A fitted model's guesses for possibly hypothetical materials (not first-principles results)

Task: estimate the ML model of a dielectric-dependent hybrid with spin–orbit coupling result for β-Al0.5In0.5GaO3/β-Al0.25Ga1.75O3 on β-Al0.75In0.5Ga0.75O3(010) (remark: this method failed a lab check).
Answer: hole barrier from the first layer into the second 0.12 eV

Task: estimate the ML model of a dielectric-dependent hybrid with spin–orbit coupling result for PbHfO3/BiSc0.25In0.75O3 on BiSc0.25In0.75O3(001) (remark: this method failed a lab check).
Answer: hole barrier from the first layer into the second 0.07 eV

Q: What does an ML model of a dielectric-dependent hybrid with spin–orbit coupling give for PbGeO3/SrZr0.25Ti0.75O3 on SrTiO3(001) (remark: this method failed a lab check)?
A: The hole barrier from the first layer into the second is 0.81 eV.

Q: What does an ML model of a dielectric-dependent hybrid with spin–orbit coupling give for the K0.5Na0.5TaO3/Ca0.5Pb0.5ZrO3 interface grown on BaSnO3(001) (remark: this method failed a lab check)?
A: The hole barrier from the first layer into the second is -0.80 eV.

Q: What does an ML model of a dielectric-dependent hybrid with spin–orbit coupling give for the KTaO3/KTaO3 interface grown on NdGaO3(001) (remark: this method failed a lab check)?
A: The hole barrier from the first layer into the second is 0.00 eV.

Q: What does an ML model of a dielectric-dependent hybrid with spin–orbit coupling give for the β-Al0.25Ga1.75O3/β-Al0.5In0.5GaO3 interface grown on β-Ga2O3(010) (remark: this method failed a lab check)?
A: The hole barrier from the first layer into the second is -0.19 eV.

Q: What does an ML model of a dielectric-dependent hybrid with spin–orbit coupling give for the LaScO3/LaAl0.25Lu0.75O3 interface grown on SrTiO3(001) (remark: this method failed a lab check)?
A: The hole barrier from the first layer into the second is -0.44 eV.

Task: estimate the ML model of a dielectric-dependent hybrid with spin–orbit coupling result for the β-Al1.5In0.25Ga0.25O3/β-Al0.75In0.5Ga0.75O3 interface grown on β-Al1.5In0.5O3(−201) (remark: this method failed a lab check).
Answer: hole barrier from the first layer into the second -0.51 eV

Task: estimate the ML model of a dielectric-dependent hybrid with spin–orbit coupling result for the Na0.5Ag0.5TaO3/PbZr0.75Sn0.25O3 interface grown on SrTiO3(001) (remark: this method failed a lab check).
Answer: hole barrier from the first layer into the second -0.30 eV

Task: estimate the ML model of a dielectric-dependent hybrid with spin–orbit coupling result for the PbSnO3/CaSnO3 interface grown on KNbO3(001) (remark: this method failed a lab check).
Answer: hole barrier from the first layer into the second 1.24 eV

Q: What does an ML model of a dielectric-dependent hybrid with spin–orbit coupling give for PbHf0.75Sn0.25O3/NaTaO3 on SrTiO3(001) (remark: this method failed a lab check)?
A: The hole barrier from the first layer into the second is 1.10 eV.

Q: What does an ML model of a dielectric-dependent hybrid with spin–orbit coupling give for the K0.5Na0.5NbO3/PbTi0.25Ge0.75O3 interface grown on KTaO3(001) (remark: this method failed a lab check)?
A: The hole barrier from the first layer into the second is -0.84 eV.

Task: estimate the ML model of a dielectric-dependent hybrid with spin–orbit coupling result for the SrZr0.5Hf0.5O3/Sr0.5Pb0.5SnO3 interface grown on SrHf0.5Sn0.5O3(001) (remark: this method failed a lab check).
Answer: hole barrier from the first layer into the second -0.92 eV

Q: What does an ML model of a dielectric-dependent hybrid with spin–orbit coupling give for β-Al0.5Ga1.5O3/β-Al1.25In0.5Ga0.25O3 on β-Al1.25In0.25Ga0.5O3(001) (remark: this method failed a lab check)?
A: The hole barrier from the first layer into the second is 0.06 eV.

Q: What does an ML model of a dielectric-dependent hybrid with spin–orbit coupling give for the KTaO3/Ba0.5Pb0.5Hf0.75Ti0.25O3 interface grown on LaScO3(001) (remark: this method failed a lab check)?
A: The hole barrier from the first layer into the second is -0.62 eV.

Q: What does an ML model of a dielectric-dependent hybrid with spin–orbit coupling give for the β-Al0.5Ga1.5O3/β-Al0.5In0.25Ga1.25O3 interface grown on β-Al0.75In0.5Ga0.75O3(001) (remark: this method failed a lab check)?
A: The hole barrier from the first layer into the second is 0.00 eV.

Q: What does an ML model of a dielectric-dependent hybrid with spin–orbit coupling give for the BaSn0.75Ge0.25O3/BaZrO3 interface grown on Ba0.5Sr0.5ZrO3(001) (remark: this method failed a lab check)?
A: The hole barrier from the first layer into the second is 0.14 eV.

Q: What does an ML model of a dielectric-dependent hybrid with spin–orbit coupling give for the LaAl0.75Sc0.25O3/SrTi0.25Ge0.75O3 interface grown on LaAl0.75Sc0.25O3(001) (remark: this method failed a lab check)?
A: The hole barrier from the first layer into the second is -0.04 eV.

Task: estimate the ML model of a dielectric-dependent hybrid with spin–orbit coupling result for CaTiO3/SrSnO3 on LaAl0.5Ga0.5O3(001) (remark: this method failed a lab check).
Answer: hole barrier from the first layer into the second 0.81 eV

Q: What does an ML model of a dielectric-dependent hybrid with spin–orbit coupling give for the LaAlO3/KNb0.5Sb0.5O3 interface grown on SrTiO3(001) (remark: this method failed a lab check)?
A: The hole barrier from the first layer into the second is 0.42 eV.

Q: What does an ML model of a dielectric-dependent hybrid with spin–orbit coupling give for the K0.5Ag0.5NbO3/BaHf0.75Ti0.25O3 interface grown on SrZrO3(001) (remark: this method failed a lab check)?
A: The hole barrier from the first layer into the second is 0.57 eV.

Q: What does an ML model of a dielectric-dependent hybrid with spin–orbit coupling give for the BiGaO3/Ba0.5Sr0.5TiO3 interface grown on LaAl0.5Lu0.5O3(001) (remark: this method failed a lab check)?
A: The hole barrier from the first layer into the second is 0.56 eV.

Q: What does an ML model of a dielectric-dependent hybrid with spin–orbit coupling give for β-Al0.5In0.25Ga1.25O3/β-Al1.25Sc0.75O3 on β-AlIn0.25Ga0.75O3(−201) (remark: this method failed a lab check)?
A: The hole barrier from the first layer into the second is 0.43 eV.

Task: estimate the ML model of a dielectric-dependent hybrid with spin–orbit coupling result for the BiAl0.5Sc0.5O3/AgNbO3 interface grown on NdGaO3(001) (remark: this method failed a lab check).
Answer: hole barrier from the first layer into the second -0.21 eV

Q: What does an ML model of a dielectric-dependent hybrid with spin–orbit coupling give for Sr0.5Pb0.5HfO3/K0.5Na0.5SbO3 on NdScO3(001) (remark: this method failed a lab check)?
A: The hole barrier from the first layer into the second is 1.32 eV.

Q: What does an ML model of a dielectric-dependent hybrid with spin–orbit coupling give for the La0.5Bi0.5ScO3/SrSnO3 interface grown on KTa0.25Sb0.75O3(001) (remark: this method failed a lab check)?
A: The hole barrier from the first layer into the second is 1.68 eV.

Q: What does an ML model of a dielectric-dependent hybrid with spin–orbit coupling give for the β-In0.25Ga1.75O3/β-Al1.25In0.25Ga0.5O3 interface grown on β-In0.5Ga1.5O3(001) (remark: this method failed a lab check)?
A: The hole barrier from the first layer into the second is 0.21 eV.

Task: estimate the ML model of a dielectric-dependent hybrid with spin–orbit coupling result for the Ba0.5Ca0.5HfO3/BaTiO3 interface grown on GdScO3(001) (remark: this method failed a lab check).
Answer: hole barrier from the first layer into the second -0.75 eV

Q: What does an ML model of a dielectric-dependent hybrid with spin–orbit coupling give for β-Al0.75Ga1.25O3/β-Al1.5Ga0.5O3 on β-Ga2O3(010) (remark: this method failed a lab check)?
A: The hole barrier from the first layer into the second is 0.15 eV.

Task: estimate the ML model of a dielectric-dependent hybrid with spin–orbit coupling result for β-AlGaO3/β-Al0.75In0.25GaO3 on β-AlGaO3(001) (remark: this method failed a lab check).
Answer: hole barrier from the first layer into the second -0.15 eV

Q: What does an ML model of a dielectric-dependent hybrid with spin–orbit coupling give for the β-AlIn0.5Ga0.5O3/β-Al0.75In0.5Ga0.75O3 interface grown on β-Al0.25Ga1.75O3(010) (remark: this method failed a lab check)?
A: The hole barrier from the first layer into the second is -0.09 eV.

Q: What does an ML model of a dielectric-dependent hybrid with spin–orbit coupling give for the NaTaO3/Ba0.5Pb0.5TiO3 interface grown on KTaO3(001) (remark: this method failed a lab check)?
A: The hole barrier from the first layer into the second is -0.97 eV.